In place of calculations or measurements, all entries below give a machine-learned model's estimate of what the named method would yield. Some random noise has been added.

ML-estimated HSE06 | the Pt_N substitutional defect in the first coordination shell of the As-on-N substitution in Si2N2O (Cmc21) | pair binding energy (energy of the isolated neutral defects minus that of the neutral pair) | about 0.29 eV
For reference, the ML-estimated HSE06 defect-pair binding energy for an interstitial Ti atom next to the Ni interstitial in ZnTe (remark: all defects neutral) is 0.9 eV.
In ML-estimated HSE06, the pair binding strength (energy by which the neutral pair lies below its separate neutral constituents) associated with a defect pair in C with Ru at a site normally held by C next to one N atom in an interstitial position is 2.0 eV.
Estimated pair binding energy (energy of the isolated neutral defects minus that of the neutral pair) for the 1NN complex of one Ti atom in an interstitial position with substitutional Co on the B site in BAs (F-43m) (ML-estimated HSE06): 1.96 eV.
Note on Sc2O3 (Ia-3) in which a single Sc vacancy has captured a single Ru interstitial (remark: all defects neutral): defect-pair binding energy with ML-estimated HSE06 is 8.4 eV.
For a defect pair in quartz-type GeO2 with the C_Ge substitutional defect next to interstitial C, we find the ML-estimated HSE06 defect binding energy (pair and separate parts all uncharged, positive means bound) to be about 2.8 eV.
Applied to a defect pair in La2O3 (P-3m1) with Au at an interstitial site next to the Nb_i defect, ML-estimated HSE06 gives the neutral-pair binding energy as 3.67 eV.
ML-estimated HSE06 puts the binding energy (energy released when two neutral defects form a neutral pair) for a complex of an extra vanadium atom between lattice sites and one Pd atom in an interstitial position at nearest-neighbour separation in polar orthorhombic HfO2 at 1.2 eV.
For substitutional Mo on the Ge site immediately neighbouring a single Sc interstitial in quartz-type GeO2, the ML-estimated HSE06 defect binding energy (pair and separate parts all uncharged, positive means bound) is 3.1 eV.
When a single H interstitial adjacent to Si occupying one As site in GaAs (remark: all defects neutral) is treated with ML-estimated HSE06, the pairwise binding energy is 1.93 eV.
Evaluating the defect-pair binding energy for a defect pair in InP with C occupying one In site next to one Bi atom in place of a host P atom (remark: all defects neutral) with ML-estimated HSE06 gives about 1.0 eV.
ML-estimated HSE06 puts the binding energy (energy released when two neutral defects form a neutral pair) for the Ge_Sc substitutional defect next to W on the Sc sublattice in bixbyite Sc2O3 at about 0.4 eV.
The ML-estimated HSE06 prediction for the defect-pair binding energy (all species neutral, positive for attraction) of the Al interstitial as a nearest neighbour of Li on the Y sublattice in bixbyite Y2O3 is 7.74 eV.
The ML-estimated HSE06 value of the binding energy (drop in energy from two distant neutral defects to one neutral pair) for one N atom in place of a host O atom next to substitutional Si on the O site in cuprite Cu2O is -0.35 eV.
